Machine-learning estimates for possibly hypothetical materials.

[ML-HSE06] disodium sulfide in Fm-3m, No. 225, point defect P_S (remark: further charges may be stable): E(0/−) - E_VBM = 2.18 eV
[ML-r2SCAN] CdMg2S3 in Cc, No. 9, at 300 K: isotopically pure lattice thermal conductivity = 7.9 W m⁻¹ K⁻¹
[ML-r2SCAN] La0.83Ga0.17O1.5 glass (remark: a learned potential made the glass): zero-frequency dielectric constant = 24.3
[ML-HSE06] CdLi2SbF in P21/m, No. 11: predicted E_gap = 1.14 eV
[ML-r2SCAN+U] Mo2Ba5O10 in Cc, No. 9 (remark: without LO-TO splitting): maximum zone-center phonon frequency (no LO-TO splitting) = 778 cm-1
[ML-r2SCAN on a learned potential's paths] Ti3Hg2O8 in I-4, No. 82, Hg_i migration, ion charge: 2, path: the easiest: migration barrier = 0.52 eV
[ML-HSE06] TiCa2O4 in Pnma, No. 62, point defect Al_Ti (remark: further charges may be stable): E(0/−) - E_VBM = 1.34 eV
[ML-r2SCAN+rVV10] alumina(100) (C2/m) with a magnesium germanium arsenide (001) (I-42d) overlayer (remark: this method failed a lab check): interfacial work of separation = 0.41 J/m^2
[ML-r2SCAN+rVV10] TiAlN2(001) (P4/mmm) [rock salt (100)] with a CuAl(10-1) (C2/m) overlayer (remark: this method failed a lab check): interfacial work of separation = 2.21 J/m^2
[ML-r2SCAN] CoRhGe2 in C2/m, (010) surface: surface energy per unit area = 1.56 J/m^2
[ML-r2SCAN] Cd2Li3GeAs (1 1 0) in P-4m2, No. 115: surface energy per unit area = 0.59 J/m^2
[ML-r2SCAN with HSE06 band edges] C10H11NO2 in P-1, No. 2, point defect V_N (remark: further charges may be stable): E(+/0) - E_VBM = 0.59 eV
[ML-HSE06+SOC] InAs0.5625P0.4375/Al0.375Ga0.625As0.25P0.75 on GaAs(001) (remark: this method failed a lab check): VBO (InAs0.5625P0.4375 − Al0.375Ga0.625As0.25P0.75) = 0.52 eV
[ML-r2SCAN+rVV10] rhenium(0001)/potassium bromide (001) (rock salt structure) interface (remark: this method failed a lab check): interfacial work of separation = 0.47 J/m^2
[ML-r2SCAN+U] LuCu3In2O6 in C2/m (remark: without LO-TO splitting): maximum zone-center phonon frequency (no LO-TO splitting) = 700 cm-1
[ML-r2SCAN] RhGaCa2O5 in Cmc21, No. 36: electron band mass = 1.12 m₀
[ML-r2SCAN] GeO2 glass (remark: a learned potential made the glass): predicted electronic band gap taking tail states into account = 3.82 eV
[ML-r2SCAN] RuZrSrO6 (1 2 -1) in C2, No. 5: surface energy per unit area = 0.63 J/m^2
[ML-r2SCAN on a learned potential's paths] L12 PtCu3, Cu_i migration, path: the easiest: migration barrier = 0.19 eV
[ML-r2SCAN+rVV10] Ge8Se7O (0 0 1) in P-1, No. 2, from the bulk band edges: IP = 4.98 eV
[ML-r2SCAN+rVV10] Ag2CdBa2Te4 in R3, No. 146: effective mass of holes = 0.70 m₀
[ML-r2SCAN+rVV10 with HSE06 band edges] CaIn2P2(0001) (P63/mmc)/bismuth selenide (0001) (R-3m): VBO (CaIn2P2 − Bi2Se3) = 0.87 eV
[ML-r2SCAN+rVV10] P42/mnm SnO2(101) on I41/a NbO2(101) (remark: this method failed a lab check): interfacial work of separation = 2.48 J/m^2
[ML-r2SCAN] SrSiN2 in I-42d, No. 122, point defect V_N×, N-rich: E_form = 4.98 eV